Machine-learning estimates, not calculations

| formula | symmetry | case | functional | result |
|---|---|---|---|---|
| 4H-SiC | - | B on Si's site next to Sc on C's site | surrogate HSE06 | energy gain upon B_Si(0) + Sc_C(+2) → B_Si–Sc_C(+2) 2.63 eV |
| rhombohedral LaAlO3 | - | S substituting for O next to a vacant La site | ML-predicted HSE06 | binding energy with the Fermi level at the valence band's top 4.47 eV |
| polar orthorhombic HfO2 | - | complex of a La_Hf substitution and Re on the Hf site | surrogate HSE06 | binding energy, neutral complex from neutral partners 3.49 eV |
| zinc-blende SiGe | - | single Sb atom replacing Si in the first coordination shell of one Al atom in place of a host Ge atom, an ordered alloy | ML-HSE06 | binding energy of the 0 complex 0.58 eV |
| zinc-blende InP | F-43m | substitutional oxygen on the phosphorus sublattice next to substitutional scandium on the indium sublattice | estimated HSE06 | neutral binding energy 0.4 eV |
| β-Si3N4 | - | C substituting for N next to Sn on the Si site | estimated HSE06 | energy lowering upon pairing, C_N(-1) + Sn_Si(-2) → C_N–Sn_Si(-3) -1.09 eV |
| alpha-quartz SiO2 | P3221 | 1NN complex of a single P atom replacing O with Te occupying one O site | ML-HSE06 | binding energy for P_O(+1) + Te_O(+1) → P_O–Te_O(+2) 1.54 eV |
| bulk 2H-MoS2 | - | Ge on the Mo sublattice next to an interstitial Na atom | estimated HSE06 | binding energy with pair and constituents neutral 1.7 eV |